MnZn2GaSe4 in I-42m by ML-r2SCAN -> predicted least direct gap slope with log volume -3.29 eV
B12H9NO3S2 in P-1 by ML-r2SCAN+rVV10 shifted to the HSE06 gap -> onset of direct absorption at 1 per μm 4.25 eV
zinc silicon phosphide in I-42d, no. 122, N on the P site (N(P)), at the allowed chemical potentials that minimize its formation energy by ML-r2SCAN with HSE06 band edges (remark: further charges may be stable) -> formation energy with Fermi level at valence band top (charge +1) 1.98 eV
CaC2O5 in P-1, no. 2 by ML-r2SCAN -> mean longitudinal polar phonon 59.2 meV
Zr2ThC3 in P-3m1, no. 164 by ML-r2SCAN -> reflectance (550 nm) 40.7 %
ordered GeAs0.5P1.5Pt8 in P63mc, no. 186 by ML-r2SCAN -> absorption of a small sphere in water (700 to 1350 nm) 3.96 μm²/μm³
Bi2Te2Se in R3m by ML-r2SCAN+rVV10 shifted to the HSE06 gap -> birefringence at long wavelengths 0.32
Ba3Nb2V4O18 in C2/m, no. 12 by ML-r2SCAN -> distance to the next conduction band 0.09 eV
Ca6Ni4Ag3PtRh6 in Imma, no. 74 by ML-r2SCAN -> interband ε2 (1.5 eV) 26.8
CoIn2ZrO6 in R3, no. 146 by ML-r2SCAN -> total infrared intensity 8286 km/mol
InOAu2 in P4/mmm, no. 123 by ML-r2SCAN -> interband ε2 (2 eV) 10.6
LaFe4Al8 in I4/mmm, no. 139 by ML-r2SCAN -> vibrational free energy (600 K) -96 meV/atom
Rb2PbCl4F2 in P1 by ML-r2SCAN+rVV10 shifted to the HSE06 gap -> Abbe number 17.7
Tm3Al3Ni2Rh in I4/mmm, no. 139 by ML-r2SCAN -> mean sound speed 2.26 km/s
Sr2In6Ga2Ge9Au3 in Cm, no. 8 by ML-r2SCAN -> resistivity times mean free path 32.4 ×10⁻¹⁶ Ω m²
KEuBeF6 in P21/m, no. 11, 300 K by ML-r2SCAN -> lattice thermal conductivity in 100 nm grains 1.02 W/(m K)
Mo2MnSi3 in P63/mmc, no. 194 by ML-r2SCAN -> mean field temperature 436 K
Fe3NiSi5 in P-62m, no. 189 by ML-r2SCAN -> volume 11.7 Å³ per atom
CaAgGa3 in I4mm by ML-r2SCAN -> elastic constant (C44) 29.0 GPa
BaSr2MgBr8 in Pmmm, no. 47 by ML-r2SCAN+rVV10 -> hole density of states mass 2.88 m_e
Si3GeC in Pmma, no. 51 by ML-r2SCAN -> rms Fermi velocity 4.70 ×10⁵ m/s
Pd2CuAu4 in C2/m, no. 12 by ML-r2SCAN -> width of hyperbolic range 0.000 eV
MgAlGaF6 in P21/m, no. 11, 300 K by ML-r2SCAN -> frequency below which heat is carried (90%) 416 cm-1
PaMnCuGa in R3m, no. 160 by ML-r2SCAN -> Debye temperature 261 K